Surrogate-model predictions

Hf1 O2 [Pca21, No. 29], Sn at the Hf position next to a Hf vacancy | ML-estimated HSE06 | binding energy of the complex (Sn_{Hf}^× + V_{Hf}′′′′ → (Sn_{Hf}–V_{Hf})′′′′, energy cost of separating the pair) 0.28 eV